Estimates for ideal, clean interfaces

## hexagonal TaB2(10-12) on cubic ScSb(100)
surrogate r²SCAN+rVV10 results
work of separation: 2.1 J/m²

## Pt(001) deposited on litharge-structured SnO(001)
surrogate r²SCAN+rVV10 results
remark: this method failed a lab check: a work of adhesion's change between two substrates
work of separation: 2.6 J/m²

## cubic NbIr3(100) on cubic TlBr(100)
surrogate r²SCAN+rVV10 results
remark: this method failed a lab check: work of separation
work of separation: 1 J/m²

## hexagonal TiSe(10-10) on trigonal La2O3(0001)
surrogate r²SCAN+rVV10 results
remark: this method failed a lab check: work of separation
work of separation: 1.1 J/m²

## tetragonal AgInS2(110) on cubic ZrOS(110)
surrogate r²SCAN+rVV10 results
work of separation: 1.2 J/m²

## orthorhombic WP2(010) on tetragonal CsAgO(100)
surrogate r²SCAN+rVV10 results
remark: this method failed a lab check: work of separation
work of separation: 1 J/m²

## tetragonal Mo2B(101) on tetragonal WB(001)
surrogate r²SCAN+rVV10 results
work of separation: 4.7 J/m²

## tetragonal Sn(101) on cubic TbMg(100)
surrogate r²SCAN+rVV10 results
work of separation: 2.5 J/m²